Approximate values: calculated results with some random noise added.

Applied to the junction between Ga₀.₉₃₇₅Al₀.₀₆₂₅As and In₀.₅Al₀.₁₂₅Ga₀.₃₇₅P on a (001) GaAs substrate, approximate HSE06 + spin-orbit coupling gives the VBM of Al₀.₀₆₂₅Ga₀.₉₃₇₅As relative to In₀.₅Al₀.₁₂₅Ga₀.₃₇₅P as 0.51 eV.
Approximate DFT-HSE06 puts the binding energy (neutral pair from neutral constituents, positive = bound) for the Be–Si complex (Be_B–Si_B) in c-BAs at about 2.54 eV.
In approximate r2SCAN+rVV10 with HSE06 band edges, the CBM of Sr₃BiN relative to HgCdTe₂ associated with a Sr₃BiN(110)/HgCdTe₂(112) [zincblende (110)] stack is about 1.35 eV.
Our approximate r2SCAN (VASP, relaxed) estimate of the ΦBn shift for P for Si in plane 5 (site 2, with 4 Si as neighbours) at a contact of amorphous Ti0.50Si0.50 on Si, sample 5 is about -0.6 eV.
Here the binding energy (Sc_Hf (q = +1) + Zr_Hf (q = 0) ⇌ (Sc_Hf–Zr_Hf) (q = +1), positive = bound) for Sc on Hf's site next to Zr on Hf's site in monoclinic HfO2 (P21/c) (remark: the host may rearrange around Sc_Hf(+1)) is given by approximate PBE0 as 0.21 eV.
The approximate DFT-r2SCAN prediction for the interface segregation energy with respect to a bulk-like site in Si₀.₇₅Ge₀.₂₅ of the Si/Si₀.₇₅Ge₀.₂₅(001) heterostructure with B replacing an interfacial Ge or Si atom (0.83×10¹⁴ atoms/cm²) (remark: the alloy is an ordered stand-in) is about -0.11 eV.
For the C–Y complex (C_O–Y_Hf) in ordered Hf₀.₅Zr₀.₅O₂ (Pc, No. 7, atomically ordered alloy) (remark: the host may rearrange around C_O–Y_Hf(+3)), approximate DFT-r2SCAN gives the transition level ε(3+/+) measured from the VBM as about 1.64 eV.
The partitioning energy (bulk Ge minus bulk Si₀.₂₅Ge₀.₇₅) that approximate DFT-r2SCAN assigns to Ge on (001)-oriented Si₀.₂₅Ge₀.₇₅ with P occupying Ge or Si lattice sites at the interface (1.59×10¹⁴ atoms/cm²) (remark: the alloy is an ordered stand-in) is about 0.13 eV.
Note that the approximate DFT-r2SCAN interface segregation energy with respect to a bulk-like site in GaSb for the Cd-on-Ga substitutional defect at the interface of InAs on (001)-oriented GaSb (1.33×10¹⁴ atoms/cm²) is about 0.05 eV.
This section concerns the interface of Si₀.₅Ge₀.₅ grown on (110) silicon (remark: the alloy is an ordered stand-in), whose VBM of Si₀.₅Ge₀.₅ relative to Si in approximate DFT-r2SCAN is 0.35 eV.
Approximate HSE06 + spin-orbit coupling puts the CBM of In₀.₆₈₇₅Al₀.₃₁₂₅As₀.₁₂₅P₀.₈₇₅ relative to In₀.₇₅Al₀.₂₅As for In0.75Al0.25As/In0.6875Al0.3125As0.125P0.875 on InP(001) at about 0.57 eV.
We report the approximate HSE06 + spin-orbit coupling VBM of InAs₀.₀₆₂₅P₀.₉₃₇₅ relative to In₀.₈₁₂₅Ga₀.₁₈₇₅P for InAs0.0625P0.9375/In0.8125Ga0.1875P on InP(001) as 0.1 eV.
At the approximate DFT-HSE06 level, the transition level ε(+/0) measured down from the CBM for Zn on Ga's site next to a vacancy of Ga in wurtzite GaN (P63mc) (remark: Zn_Ga–v_Ga(+1) can rearrange into a lower defect; the host may rearrange around Zn_Ga–v_Ga(+1); Zn_Ga–v_Ga(0) can rearrange into a lower defect; the host may rearrange around Zn_Ga–v_Ga(0); Zn_Ga–v_Ga can rearrange into a lower defect) is about 2.16 eV.
Here the CBM of In₀.₄₃₇₅Ga₀.₅₆₂₅Sb relative to GaSb for the junction between GaSb and Ga₀.₅₆₂₅In₀.₄₃₇₅Sb on a (001) GaSb substrate is given by approximate HSE06 + spin-orbit coupling as -0.3 eV.
